Estimated by a model fitted to DFT

formula, system, method, binding energy (positive if they attract) (Be_Hf(0) + Fe_Hf(0) → Be_Hf–Fe_Hf(0)) [eV]
ferroelectric orthorhombic hafnium oxide, (Be_Hf + Fe_Hf) complex, ML-HSE06, 0.9